Values estimated by a neural network for known or invented materials (not simulated directly)

Q: What does ML-r2SCAN+rVV10 with HSE06 band edges give for an In substitutional on Cd in HgCd2Te3 (Cmc2_1) (under the most favorable growth conditions for the defect) (remark: further charges may be stable)?
A: The formation energy at the VBM for charge state 0 is 0.51 eV.

Task: estimate the ML-r2SCAN with HSE06 band edges result for a Sn monovacancy in La4Sn3O12 (P1) (under the most favorable growth conditions for the defect) (remark: further charges may be stable).
Answer: formation energy at the VBM for charge state 0 5.00 eV

Q: What does ML-r2SCAN with HSE06 band edges give for a Zr substitutional on La in orthorhombic LaLuO3 (under the most favorable growth conditions for the defect) (remark: further charges may be stable)?
A: The formation energy at the VBM for charge state 0 is 2.15 eV.

Task: estimate the ML-r2SCAN with HSE06 band edges result for a Ga interstitial in BaO (P6_3/mmc) (under the most favorable growth conditions for the defect) (remark: further charges may be stable).
Answer: formation energy at the VBM for charge state 0 4.44 eV

Task: estimate the ML-r2SCAN with HSE06 band edges result for a S substitutional on F in Ba2Mg3F10 (C2/m) (under the most favorable growth conditions for the defect) (remark: further charges may be stable).
Answer: formation energy at the VBM for charge state 0 3.15 eV

Task: estimate the ML-r2SCAN+rVV10 with HSE06 band edges result for interstitial P in Sr3In2P4 (Pnnm) (in the growth that favours it most) (remark: further charges may be stable).
Answer: formation energy at the VBM for charge state 0 1.64 eV

Q: What does ML-r2SCAN+rVV10 with HSE06 band edges give for Se on P's site in CdSbP (C2) (in the growth that favours it most) (remark: further charges may be stable)?
A: The formation energy at the VBM for charge state 0 is 1.24 eV.

Q: What does ML-r2SCAN with HSE06 band edges give for a N substitutional on O in Ba2Si3O8 (P2_1) (under the most favorable growth conditions for the defect) (remark: further charges may be stable)?
A: The formation energy at the VBM for charge state 0 is 2.57 eV.

Task: estimate the ML-r2SCAN with HSE06 band edges result for a C substitutional on N in BaSiN2 (P2_1/c) (under the most favorable growth conditions for the defect) (remark: further charges may be stable).
Answer: formation energy at the VBM for charge state 0 1.70 eV

Task: estimate the ML-r2SCAN+rVV10 with HSE06 band edges result for the Cl self-interstitial in ordered PbBr0.5Cl1.5 (R-3m) (under the most favorable growth conditions for the defect) (remark: further charges may be stable).
Answer: formation energy at the VBM for charge state 0 1.91 eV

Task: estimate the ML-r2SCAN+rVV10 with HSE06 band edges result for a S substitutional on Se in ScSbSe3 (P2_1/m) (under the most favorable growth conditions for the defect) (remark: further charges may be stable).
Answer: formation energy at the VBM for charge state 0 0.04 eV

Task: estimate the ML-r2SCAN+rVV10 with HSE06 band edges result for a C substitutional on As in ordered In0.5Ga0.5As (P-4m2) (under the most favorable growth conditions for the defect) (remark: further charges may be stable).
Answer: formation energy at the VBM for charge state 0 2.53 eV

Q: What does ML-r2SCAN with HSE06 band edges give for a Ga monovacancy in ScMn4Ga7O20 (Cmcm) (under the most favorable growth conditions for the defect) (remark: further charges may be stable)?
A: The formation energy at the VBM for charge state 0 is 4.87 eV.

Q: What does ML-r2SCAN+rVV10 with HSE06 band edges give for antisite Mg on the Ge sublattice in Mg2SnGeTe4 (Cc) (under the most favorable growth conditions for the defect) (remark: further charges may be stable)?
A: The formation energy at the VBM for charge state 0 is 0.01 eV.

Q: What does ML-r2SCAN with HSE06 band edges give for Cl on O's site in Li4ZrO4 (Cmcm) (in the growth that favours it most) (remark: further charges may be stable)?
A: The formation energy at the VBM for charge state 0 is 2.31 eV.

Task: estimate the ML-r2SCAN with HSE06 band edges result for a Cl substitutional on Se in ordered BeTe0.5Se0.5 (I-42d) (under the most favorable growth conditions for the defect) (remark: further charges may be stable).
Answer: formation energy at the VBM for charge state 0 2.34 eV

Q: What does ML-r2SCAN+rVV10 with HSE06 band edges give for a Sb substitutional on Se in Rb3GePSe7 (P-1) (under the most favorable growth conditions for the defect) (remark: further charges may be stable)?
A: The formation energy at the VBM for charge state 0 is 1.68 eV.

Task: estimate the ML-r2SCAN with HSE06 band edges result for the F self-interstitial in SrSbO2(SeO3)F (Pbca) (under the most favorable growth conditions for the defect) (remark: further charges may be stable).
Answer: formation energy at the VBM for charge state 0 1.48 eV

Task: estimate the ML-r2SCAN+rVV10 with HSE06 band edges result for Mn on Zn's site in ZnCl2 (Ibam) (in the growth that favours it most) (remark: further charges may be stable).
Answer: formation energy at the VBM for charge state 0 -0.09 eV

Q: What does ML-r2SCAN with HSE06 band edges give for O vacancy in Ba2La2MgZr3O12 (P1) (in the growth that favours it most) (remark: further charges may be stable)?
A: The formation energy at the VBM for charge state 0 is 1.18 eV.

Q: What does ML-r2SCAN+rVV10 with HSE06 band edges give for Sr vacancy in Sr2TeS (P4/mmm) (in the growth that favours it most) (remark: further charges may be stable)?
A: The formation energy at the VBM for charge state 0 is 2.71 eV.

Q: What does ML-r2SCAN+rVV10 with HSE06 band edges give for Te on Br's site in Nb3SBr7 (P3m1) (in the growth that favours it most) (remark: further charges may be stable)?
A: The formation energy at the VBM for charge state 0 is 0.62 eV.

Task: estimate the ML-r2SCAN+rVV10 with HSE06 band edges result for a Ho substitutional on In in AgCd2InSe4 (I-42m) (under the most favorable growth conditions for the defect) (remark: further charges may be stable).
Answer: formation energy at the VBM for charge state 0 1.04 eV

Task: estimate the ML-r2SCAN+rVV10 with HSE06 band edges result for Cl vacancy in RbCdCl3 (Pnma) (in the growth that favours it most) (remark: further charges may be stable).
Answer: formation energy at the VBM for charge state 0 1.35 eV